Formula; Space group; Case; Theory; Remark; Result
tetragonal Al1 Pt2; I4/mmm, No. 139; Pt_Al + Al_Pt antisite pair, charge: 0; ML-DFT-r2SCAN; -; formation energy of a close antisite pair 2.72 eV
tetragonal Ga4 Sb2 Si1 Te1; I-42m, No. 121; -; ML-r²SCAN+rVV10; -; mean κ_lat at room temperature with no phonon–isotope scattering (r2SCAN phonon BTE) 13.8 W/(m·K)
Ba2PaO3N; Immm; -; ML-DFT-r2SCAN; -; shear modulus 45.0 GPa
tetragonal Al2 Mg1 N4 Sn1; I-4, No. 82; -; ML-DFT-r2SCAN; -; static dielectric constant 8.9
orthorhombic Fe4 Ir3 Y1; Immm, No. 71; -; ML-DFT-r2SCAN; -; shear modulus 67 GPa
Pm-3m VRh3(110) on Fd-3m MgIn2S4(100); -; -; ML-r²SCAN+rVV10 with HSE06 band edges; this method failed a lab check; Φ_Bn 0.54 eV
RuB2/InGaP2(110) contact; -; -; ML-r²SCAN with HSE06 band edges; this method failed a lab check; Φ_Bn 0.74 eV
Zr2Si/AlGaN2(10-10) contact; -; -; ML-DFT-r2SCAN; -; interfacial energy γ 0.17 J/m^2